Predictions of a model fitted to DFT for real and hypothetical materials (not calculations).

La8HfBi4O20 (P1) was studied in ML-r2SCAN (remark: without LO-TO splitting), where its highest zone-center phonon frequency equals 643 cm⁻¹.

BeB4O7 (Cmcm) was studied in ML-r²SCAN+U (remark: without LO-TO splitting), where its highest zone-center phonon frequency equals 1253 cm⁻¹.

Within ML-r²SCAN+rVV10, Rb2SrNpS4 (P2/m) (remark: without LO-TO splitting) is found to have a highest zone-center phonon frequency of 287 cm⁻¹.

GaRhWO6 (P42nm) was studied in ML-r2SCAN (remark: without LO-TO splitting), where its highest zone-center phonon frequency equals 854 cm⁻¹.